Estimated by a model fitted to DFT

β-Ga2O3, single Re atom replacing Ga immediately neighbouring the O_i defect by ML-predicted HSE06 -> binding energy with the Fermi level at the conduction band's bottom 1.07 eV
3C-SiC, single B atom replacing Si next to Au on the Si sublattice by surrogate HSE06 (remark: shallow levels aren't counted) -> -1/-2 ionization level above the VBM 1.33 eV
m-HfO2, Li interstitial paired with a N interstitial by surrogate HSE06 -> binding energy (positive if they attract) (Li_i(+1) + N_i(+2) → Li_i–N_i(+3)) -0.17 eV
wurtzite ZnO, single Ga atom replacing Zn and the Zn interstitial on neighbouring sites by ML-HSE06 (remark: shallow levels aren't counted) -> +3/+1 charge-state transition energy above the VBM 2.27 eV